Estimates for ideal, clean interfaces

Formula & Method & Remark & W$_{sep}$ [J/m^2] \\
\hline
TmAu (110) (Pm$\bar{3}$m)/Pd$_2$Ge (10$\bar{1}$0) (P$\bar{6}$2m) interface & estimated r²SCAN+rVV10 & - & 3.02 \\
P4/mmm K2PdCl4(001) on Fm-3m NaH(100) & estimated r²SCAN+rVV10 & - & 0.23 \\
Cu (111) in contact with TaSi$_2$ (11$\bar{2}$1) & estimated r²SCAN+rVV10 & this method has passed no lab check, and failed one on pairs that react & 3.44 \\
I41/amd Sn(100) on Cmcm ScGe2(010) & estimated r²SCAN+rVV10 & - & 1.67 \\
Pm-3m MgPd(100) on C2/m MnPS3(001) & estimated r²SCAN+rVV10 & this method failed a lab check: work of separation & 1.1 \\
ScS (100) (Fm$\bar{3}$m)/Cu$_3$AsS$_4$ (010) (Pmn2$_1$) interface & estimated r²SCAN+rVV10 & this method failed a lab check: work of separation & 1.54 \\
Mo (110) (Im$\bar{3}$m)/WN (10$\bar{1}$0) (P$\bar{6}$m2) interface & estimated r²SCAN+rVV10 & - & 3.49 \\
Pca21 PtGeSe(010) on Fd-3m ZnGa2O4(100) & estimated r²SCAN+rVV10 & - & 1.34 \\
NdB$_6$ (111) (Pm$\bar{3}$m)/AlAs (110) (F$\bar{4}$3m) interface & estimated r²SCAN+rVV10 & this method failed a lab check: work of separation & 0.86 \\
Rh(001) on NaCl(110) (rock salt structure) & estimated r²SCAN+rVV10 & this method failed a lab check: a work of adhesion's change between two substrates & 0.78 \\
I4/mcm Hf2Ge(101) on I4/mmm TiH2(101) & estimated r²SCAN+rVV10 & - & 2.27 \\
Zr (10$\bar{1}$1) (P6$_3$/mmc)/Sr$_3$V$_2$O$_8$ (0001) (R$\bar{3}$m) interface & estimated r²SCAN+rVV10 & this method failed a lab check: work of separation & 1.37 \\
YSi$_2$ (10$\bar{1}$1) (P6/mmm)/HfZrO$_4$ (001) (P2$_1$) [ferroelectric hafnia (100)] interface & estimated r²SCAN+rVV10 & this method failed a lab check: work of separation & 1.14 \\
Fm-3m Al(100) on I4/mmm Ba2ZrO4(001) & estimated r²SCAN+rVV10 & this method failed a lab check: work of separation & 0.97 \\
TiSi$_2$ (001) (Fddd)/TaIr$_3$ (111) (Pm$\bar{3}$m) interface & estimated r²SCAN+rVV10 & - & 5.13 \\
HgIn (01$\bar{1}$2) (R$\bar{3}$m)/FeCo (110) (Pm$\bar{3}$m) interface & estimated r²SCAN+rVV10 & - & 2.37 \\